{"compound": "Ag8Zn4Si4Te7Se8S", "space_group": "P1, no. 1", "method": "ML-G0W0 with spin-orbit coupling", "estimated energy gap [eV]": 1.7}
{"compound": "TlMgIO6", "space_group": "P312", "method": "ML-DFT-HSE06", "estimated energy gap [eV]": 2.1}
{"compound": "USnTe4", "space_group": "P2/m", "method": "ML-DFT-HSE06", "estimated energy gap [eV]": 0.0}
{"compound": "MgZn2Te3", "space_group": "Cmcm, no. 63", "method": "ML-DFT-HSE06", "estimated energy gap [eV]": 2.4}
{"compound": "CaCoCr4O8", "space_group": "P-1, no. 2", "method": "ML-DFT-HSE06", "estimated energy gap [eV]": 3.9}
{"compound": "Sr2ZrHfN4", "space_group": "P42/m, no. 84", "method": "ML-DFT-HSE06", "estimated energy gap [eV]": 2.2}
{"compound": "Ba2NaNbV2PdO10", "space_group": "Fm-3m, no. 225", "method": "ML-DFT-HSE06", "estimated energy gap [eV]": 1.4}
{"compound": "CaTi2TeO8", "space_group": "C2/m, no. 12", "method": "ML-HSEsol", "estimated energy gap [eV]": 3.8}
{"compound": "CaZnZr2N4", "space_group": "Cmcm, no. 63", "method": "ML-HSEsol", "estimated energy gap [eV]": 1.5}
{"compound": "SnSiO3", "space_group": "P2/c", "method": "ML-DD-r2SCANH with spin-orbit coupling", "estimated energy gap [eV]": 4.5}
{"compound": "AgVP2O6", "space_group": "P1, no. 1", "method": "ML-DFT-HSE06", "estimated energy gap [eV]": 2.9}
{"compound": "LiBe2BO4", "space_group": "Pc, no. 7", "method": "ML-DFT-HSE06", "estimated energy gap [eV]": 9.6}
{"compound": "Mn2PbO3(OH)2·H2O", "space_group": "Pca21", "method": "ML-DFT-HSE06", "estimated energy gap [eV]": 3.1}
{"compound": "Ca3Lu2Si3O12", "space_group": "Ia-3d, no. 230", "method": "ML-DFT-HSE06", "estimated energy gap [eV]": 6.1}
{"compound": "Sm4Be2PdPtO12", "space_group": "R3, no. 146", "method": "ML-DFT-HSE06", "remark": "4f levels left out", "estimated energy gap [eV]": 2.9}
{"compound": "Li2MoO4", "space_group": "Cmmm, no. 65", "method": "ML-GW (G0W0 from r2SCAN)", "estimated energy gap [eV]": 5.1}